Estimates, from a fitted model

Each compound, then its ML-estimated energy gap [eV]
Ga2Te0.9S0.1Se4 (space group I4/m), 1.84
Na0.4008Li0.6012Al1.024Si1.979O6, 8.19
LiCuS2, 1.02
Cs2LiNdCl6, 7.06
Cs0.01Rb3.99SnO4, 3.40
NiBi2Se4 (space group C2/m), 0.21
Cs3SnPbIBr6, 2.12
Ba2ZrGeO6 (space group Fm-3m), 4.76
FeSiTe3 (space group P-31m), 0.65
SrSbF7, 6.15
Rb2BaP4O12, 7.29
Ag2MnSnCS3, 1.77
V0.0009Cd0.9991Se, 1.76
Nd3Si2S6.4Se1.6I, 2.64
Sn0.192Ti0.768Ni0.01S0.03O2, 3.03
Ho2TeO6, 4.22
Sb2Se5, 1.29
Cs3Sb1.77Bi0.23Cl9, 2.87
Ba3Tb2P4Se16, 2.18
P1.5V0.5S5, 1.69
K5TeS4, 2.06
SrNa2Sn2S6 (space group Cc), 2.70
Cs0.8Rb0.2Cd4In5Te12, 1.40
BiFe0.29Sc0.71O3, 2.39